Machine-learning estimates, not calculations

{"compound": "Cu(111) on a monazite-structured LaPO₄(001) substrate", "method": "ML-predicted r2SCAN+rVV10", "remark": "this method failed a lab check: a work of adhesion's change between two substrates", "work of separation W_sep [J/m2]": 0.71}
{"compound": "bcc V(100) on a bcc W(100) substrate", "method": "ML-predicted r2SCAN+rVV10", "work of separation W_sep [J/m2]": 5.82}
{"compound": "cubic NiAl(110) on a tetragonal CuInSe₂(110) substrate", "method": "ML-predicted r2SCAN+rVV10", "remark": "this method failed a lab check: work of separation", "work of separation W_sep [J/m2]": 1.26}
{"compound": "Sr(001) on a MnP-structured NiSi(111) substrate", "method": "ML-predicted r2SCAN+rVV10", "remark": "this method has passed no lab check, and failed one on pairs that react", "work of separation W_sep [J/m2]": 1.88}
{"compound": "Fm-3m LaS(100) on I4/mcm Mo5Si3(101)", "method": "ML-predicted r2SCAN+rVV10", "work of separation W_sep [J/m2]": 1.9}
{"compound": "cubic Yb(110) on a monoclinic Ta₂O₅(100) substrate", "method": "ML-predicted r2SCAN+rVV10", "remark": "this method failed a lab check: work of separation", "work of separation W_sep [J/m2]": 1.41}
{"compound": "cubic TiN(100) on a hexagonal LaZn₅(10-10) substrate", "method": "ML-predicted r2SCAN+rVV10", "work of separation W_sep [J/m2]": 1.28}
{"compound": "fcc Al(110) on a tetragonal Ba₂Nb₅O₉(001) substrate", "method": "ML-predicted r2SCAN+rVV10", "work of separation W_sep [J/m2]": 1.12}
{"compound": "bcc Na(100) on a cubic AlAs(100) substrate", "method": "ML-predicted r2SCAN+rVV10", "remark": "this method failed a lab check: work of separation", "work of separation W_sep [J/m2]": 1.29}
{"compound": "tetragonal MoSi₂(110) on a hexagonal Mo₂GaC(0001) substrate", "method": "ML-predicted r2SCAN+rVV10", "work of separation W_sep [J/m2]": 5.03}
{"compound": "P63/mmc Ru(0001) on P-3m1 SrMg2N2(0001)", "method": "ML-predicted r2SCAN+rVV10", "remark": "this method failed a lab check: work of separation", "work of separation W_sep [J/m2]": 1.65}
{"compound": "Pm-3m TbMg(100) on I41/a SrZnF4(001)", "method": "ML-predicted r2SCAN+rVV10", "remark": "this method failed a lab check: work of separation", "work of separation W_sep [J/m2]": 2.99}
{"compound": "cubic MgS(100) on a cubic BaF₂(110) substrate", "method": "ML-predicted r2SCAN+rVV10", "work of separation W_sep [J/m2]": 0.48}
{"compound": "rhombohedral Bi₃Se₄(0001) on a B2 VTc(110) substrate", "method": "ML-predicted r2SCAN+rVV10", "work of separation W_sep [J/m2]": 2.58}
{"compound": "hexagonal Re(10-10) on an orthorhombic Ta₅B₆(010) substrate", "method": "ML-predicted r2SCAN+rVV10", "work of separation W_sep [J/m2]": 6.45}
{"compound": "AuCu3-type TmIn₃(110) on a WC-type ZrTe(10-11) substrate", "method": "ML-predicted r2SCAN+rVV10", "work of separation W_sep [J/m2]": 1.86}
{"compound": "tetragonal InBi(102) on a chalcopyrite AgAlTe₂(110) substrate", "method": "ML-predicted r2SCAN+rVV10", "remark": "this method failed a lab check: work of separation", "work of separation W_sep [J/m2]": 0.4}
{"compound": "antiperovskite K₃OI(100) on a pyrochlore Gd₂Ti₂O₇(100) substrate", "method": "ML-predicted r2SCAN+rVV10", "work of separation W_sep [J/m2]": 1.47}
{"compound": "orthorhombic CrB(021) on a fluorite-type PrH₂(110) substrate", "method": "ML-predicted r2SCAN+rVV10", "work of separation W_sep [J/m2]": 3.01}
{"compound": "rhombohedral BaGeF₆(11-20) on a hexagonal CdS(10-10) substrate", "method": "ML-predicted r2SCAN+rVV10", "work of separation W_sep [J/m2]": 0.31}
{"compound": "cubic CsF(100) on a tetragonal LaOF(100) substrate", "method": "ML-predicted r2SCAN+rVV10", "work of separation W_sep [J/m2]": 0.5}
{"compound": "P21/m MoTe2(001) on Fm-3m KH(110)", "method": "ML-predicted r2SCAN+rVV10", "remark": "this method failed a lab check: work of separation", "work of separation W_sep [J/m2]": 0.31}
{"compound": "Ru(0001) on a fluorite-structured CdF₂(110) substrate", "method": "ML-predicted r2SCAN+rVV10", "remark": "this method failed a lab check: a work of adhesion's change between two substrates", "work of separation W_sep [J/m2]": 1.41}
{"compound": "Pm-3m TiRu(110) on C2/m In2Si2O7(110)", "method": "ML-predicted r2SCAN+rVV10", "remark": "this method failed a lab check: work of separation", "work of separation W_sep [J/m2]": 2.66}
{"compound": "Immm V3B4(001) on P-3m1 Ba3MgNb2O9(10-12)", "method": "ML-predicted r2SCAN+rVV10", "remark": "this method failed a lab check: work of separation", "work of separation W_sep [J/m2]": 1.72}
{"compound": "cubic Fe(110) on an orthorhombic Sr₃As₄(010) substrate", "method": "ML-predicted r2SCAN+rVV10", "remark": "this method failed a lab check: work of separation", "work of separation W_sep [J/m2]": 1.55}
{"compound": "cubic ScB₁₂(110) on a tetragonal TiSb₂(101) substrate", "method": "ML-predicted r2SCAN+rVV10", "work of separation W_sep [J/m2]": 2.19}
{"compound": "Fm-3m TbAs(100) on P6/mmm BaAg5(0001)", "method": "ML-predicted r2SCAN+rVV10", "work of separation W_sep [J/m2]": 1.39}
{"compound": "hexagonal ZrNi₃(10-10) on a Td-WTe₂(001) substrate", "method": "ML-predicted r2SCAN+rVV10", "work of separation W_sep [J/m2]": 1.43}
{"compound": "tetragonal TiH₂(101) on a hexagonal Tb(10-10) substrate", "method": "ML-predicted r2SCAN+rVV10", "work of separation W_sep [J/m2]": 2.26}
{"compound": "cubic LaH₂(111) on a C40 TaGe₂(10-11) substrate", "method": "ML-predicted r2SCAN+rVV10", "work of separation W_sep [J/m2]": 2.2}
{"compound": "hexagonal Cd(0001) on an orthorhombic Al₄CO₄(110) substrate", "method": "ML-predicted r2SCAN+rVV10", "remark": "this method failed a lab check: work of separation", "work of separation W_sep [J/m2]": 0.46}